Estimated by a model fitted to DFT

bixbyite In2O3, single Na atom replacing In as a nearest neighbour of one B atom in place of a host In atom | surrogate HSE06 | energy lowering upon pairing, B_In(+1) + Na_In(+1) → B_In–Na_In(+2) 0.92 eV
bulk 2H-MoS2, nearest-neighbor pair of a vacancy on the S site and Zr in place of one Mo atom | surrogate HSE06 | equilibrium binding energy at the conduction band's bottom -0.49 eV
fluorite CaF2, extra Cl atom between lattice sites paired with an extra H atom between lattice sites at nearest-neighbour distance | estimated HSE06 | binding energy associated with Cl_i(+1) + H_i(+1) → Cl_i–H_i(+2) -0.03 eV
monoclinic HfO2, Lu atom occupying a Hf site next to a Be_i interstitial | ML-predicted HSE06 | binding energy (positive if they attract) (between neutral defects) 3.79 eV
zinc-blende AlAs in F-43m, nearest-neighbour pair of B at a site normally held by Al and O at an interstitial site | ML-HSE06 | binding energy, neutral complex from neutral partners 0.38 eV
wurtzite GaN, Mn at a Ga site beside La in place of one Ga atom | ML-HSE06 | binding energy (positive if they attract) (Fermi level at the valence band's top) 0.18 eV
tetragonal GeO2, complex of a Be atom occupying a Ge site and a Li atom at an interstitial site | estimated HSE06 | pair binding energy at total charge +1 0.74 eV
bixbyite Sc2O3, substitutional Y on the Sc sublattice paired with a H interstitial | estimated HSE06 | binding energy of the complex formed via Y_Sc(0) + H_i(-1) → Y_Sc–H_i(-1) 0.2 eV